compound & space group & case & method & remark & trap level E$_{t}$ − E$_{v}$ (0/+) [eV] \\
\hline
Hg$_{2}$Nb$_{2}$O$_{7}$ & C2/c & Hg vacancy & ML-hybrid DFT (HSE06) & further charges may be stable & 0.92 \\
Be2C & Fm-3m & interstitial Li & ML-hybrid DFT (HSE06) & further charges may be stable & 1.87 \\
Cd$_{3}$Se$_{2}$S & Cc & Rh dopant on a Cd site & ML-hybrid DFT (HSE06) & further charges may be stable & 0.52 \\
CaF2 & Pnma & interstitial H & ML-DD-RSH-CAM & further charges may be stable & 8.17 \\
ordered ZnSe$_{0.25}$S$_{0.75}$ & R3m & S-on-Zn antisite defect & ML-r2SCAN with HSE06 band edges & further charges may be stable & 0.27 \\
Li$_{3}$AlF$_{6}$ & Pna2$_{1}$ & O dopant on a F site & ML-r2SCAN with HSE06 band edges & further charges may be stable & 2.07 \\
S14H13Ta5O5 & P-1 & O vacancy & ML-hybrid DFT (HSE06) & further charges may be stable & 1.05 \\
CdSe & P6$_{3}$mc & I dopant on a Se site & ML-DD-RSH-CAM & further charges may be stable & 2.14 \\
Ba3ZrO5 & P63/mmc & interstitial Ba & ML-r2SCAN with HSE06 band edges & further charges may be stable & 3.68 \\
RbDyO$_{2}$ & R$\bar{3}$m & Zr dopant on a Dy site & ML-r2SCAN with HSE06 band edges & further charges may be stable; 4f levels left out & 4.69 \\
Sr3CaO4 & Cmmm & Ho on Ca's site & ML-hybrid DFT (HSE06) & further charges may be stable; 4f levels left out & 4.86 \\
SrLa$_{2}$Al$_{2}$O$_{7}$ & I4/mmm & La vacancy & ML-r2SCAN with HSE06 band edges & further charges may be stable & 0.57 \\
PdSeO$_{3}$ & P2$_{1}$/m & F dopant on an O site & ML-DD-RSH-CAM & further charges may be stable & 2.17 \\
SrAgSeF & P4/nmm & Ho dopant on an Ag site & ML-r2SCAN+rVV10 with HSE06 band edges & further charges may be stable; 4f levels left out & 1.88 \\
BeTe$_{2}$O$_{5}$ & Pbcn & Ga dopant on a Be site & ML-r2SCAN with HSE06 band edges & further charges may be stable & 2.55 \\
BaC$_{4}$O$_{9}$ & P321 & C vacancy & ML-r2SCAN with HSE06 band edges & further charges may be stable & 1.39 \\
Bi$_{2}$Te$_{3}$ & C2/m & I dopant on a Te site & ML-r2SCAN+rVV10 with HSE06 band edges & further charges may be stable & 0.56 \\
ordered Al$_{0.25}$Ga$_{0.75}$Cl$_{2}$F & Fmm2 & F vacancy & ML-r2SCAN with HSE06 band edges & further charges may be stable & 3.60 \\
orthorhombic Ag$_{8}$SiS$_{6}$ & - & H in an interstitial position & ML-hybrid DFT (HSE06) & further charges may be stable & 1.62 \\
InScO2Se & P21/m & Bi on Se's site & ML-hybrid DFT (HSE06) & further charges may be stable & 0.96 \\
MgNb$_{2}$O$_{6}$ & P4$_{2}$/mnm & O vacancy & ML-hybrid DFT (HSE06) & further charges may be stable & 3.57 \\
(C8H14N2)Br2 & P-1 & S on N's site & ML-r2SCAN with HSE06 band edges & further charges may be stable & 2.34 \\
TiS$_{2}$ & R$\bar{3}$m & H in an interstitial position & ML-hybrid DFT (HSE06) & further charges may be stable & 0.67 \\
ScAgPo2 & P-421m & interstitial Ag & ML-hybrid DFT (HSE06) & further charges may be stable & 0.73 \\
CdP$_{2}$ & I4$_{1}$22 & Li in an interstitial position & ML-hybrid DFT (HSE06) & further charges may be stable & 1.40 \\
Li$_{8}$PbO$_{6}$ & R$\bar{3}$ & Cr dopant on a Li site & ML-r2SCAN with HSE06 band edges & further charges may be stable & 3.08 \\
MgBeGe2As4 & I4cm & Pt on Be's site & ML-r2SCAN+rVV10 with HSE06 band edges & further charges may be stable & 0.24 \\
double perovskite Ca$_{3}$TeO$_{6}$ & - & Sb dopant on a Te site & ML-DD-RSH-CAM & further charges may be stable & 1.70 \\
Sr$_{4}$LaNbO$_{8}$ & P2$_{1}$/c & Nb vacancy & ML-r2SCAN with HSE06 band edges & further charges may be stable & 1.06 \\
LuWO$_{4}$ & Cmmm & O interstitial & ML-r2SCAN with HSE06 band edges & further charges may be stable & 0.61 \\
Ge$_{2}$SiAs$_{3}$ & C2/m & Te dopant on an As site & ML-r2SCAN+rVV10 with HSE06 band edges & further charges may be stable & 1.02 \\
Mg$_{3}$BN$_{3}$ & P6$_{3}$/mmc & Li dopant on a Mg site & ML-hybrid DFT (HSE06) & further charges may be stable & 0.11 \\